Machine-learning estimates, not calculations

compound	method	remark	interfacial work of separation [J/m2]
Os(10-10) [P63/mmc]/Al(100) [Fm-3m] junction	estimated r2SCAN+rVV10	-	4.57
Pt3Sn(111) on LaScO3(001) (orthorhombic perovskite structure)	estimated r2SCAN+rVV10	this method failed a lab check: a work of adhesion's change between two substrates	1.26
TiRu(110) [Pm-3m]/Cr3C2(001) [Pnma] junction	estimated r2SCAN+rVV10	-	5.07
Au2O3(010) [Fdd2]/Ba3SiO5(110) [I4/mcm] junction	estimated r2SCAN+rVV10	-	2.3
SnTe(100) [Fm-3m]/PrOI(001) [P4/nmm] junction	estimated r2SCAN+rVV10	-	0.23
Ta3B2(110) [P4/mbm]/Pm(0001) [P63/mmc] junction	estimated r2SCAN+rVV10	-	3.54
I-42d ZnSiAs2(101) on I4/mmm Bi2O2Se(101)	estimated r2SCAN+rVV10	-	0.45
NdB6(111) [Pm-3m]/ThSe(100) [Fm-3m] junction	estimated r2SCAN+rVV10	-	1.45
CuInSe2(110) [I-42d]/AgInS2(110) [I-42d] junction	estimated r2SCAN+rVV10	-	1.09
NbO(110) [Pm-3m]/Fe3Al(100) [Fm-3m] junction	estimated r2SCAN+rVV10	-	3.14
TiAl3(001) [I4/mmm]/SrZrO3(010) [Pnma] junction	estimated r2SCAN+rVV10	this method failed a lab check: work of separation	1.68
Zr(0001) [P63/mmc]/Ag2F(01-11) [P-3m1] junction	estimated r2SCAN+rVV10	-	3.7
LaScO3(100) [Pnma]/MgAl2O4(110) [Fd-3m] junction	estimated r2SCAN+rVV10	-	2.83
NiMnSb(110) [F-43m]/Mg2Sn(111) [Fm-3m] junction	estimated r2SCAN+rVV10	this method failed a lab check: work of separation	1.2
ZrSi2(001) [Cmcm]/NbAu2(10-10) [P6/mmm] junction	estimated r2SCAN+rVV10	-	3.65
Sn(110) [I41/amd]/LaMg3(111) [Fm-3m] junction	estimated r2SCAN+rVV10	-	2.19
AuSn(10-10) [P63/mmc]/AlO2H(100) [Pnma] junction	estimated r2SCAN+rVV10	this method failed a lab check: work of separation	0.38
Pt3Ge2(100) [Pnma]/HfSi(001) [Pnma] junction	estimated r2SCAN+rVV10	-	3.76
RhSi(100) [P213]/WP2(010) [Cmc21] junction	estimated r2SCAN+rVV10	-	1.78
VB2(10-12) [P6/mmm]/NiSb(10-11) [P63/mmc] junction	estimated r2SCAN+rVV10	-	3.76
PdCoO2(01-15) [R-3m]/In(110) [I4/mmm] junction	estimated r2SCAN+rVV10	-	2.55
CuAu(001) [P4/mmm]/ZrN(100) [Fm-3m] junction	estimated r2SCAN+rVV10	-	2.44
P63/mmc Zr(10-11) on Cmcm ZrSi2(010)	estimated r2SCAN+rVV10	-	4.52
YPt2(111) [Fd-3m]/VIr3(111) [Pm-3m] junction	estimated r2SCAN+rVV10	-	4.26
AuSn(10-11) [P63/mmc]/Co2MnSn(100) [Fm-3m] junction	estimated r2SCAN+rVV10	-	2.89
Cd(0001)/CaTiO3(100) interface	estimated r2SCAN+rVV10	this method failed a lab check: a work of adhesion's change between two substrates	0.52
Sr2SnS4(010) [Ama2]/CdS(110) [F-43m] junction	estimated r2SCAN+rVV10	-	0.74
NaHoS2(10-11) [R-3m]/RbTmO2(10-14) [R-3m] junction	estimated r2SCAN+rVV10	-	0.73
YPt2(111) [Fd-3m]/Pt3Ge(101) [I4/mcm] junction	estimated r2SCAN+rVV10	-	4.15
Pt(100) [Fm-3m]/MnTiO3(0001) [R-3] junction	estimated r2SCAN+rVV10	this method failed a lab check: work of separation	1.32
Al3Sc(111)/CoSi2(111) interface	estimated r2SCAN+rVV10	this method has passed no lab check, and failed one on pairs that react	2.7
I41/amd Mo2N(001) on P4/mmm Ba2Nb5O9(001)	estimated r2SCAN+rVV10	-	3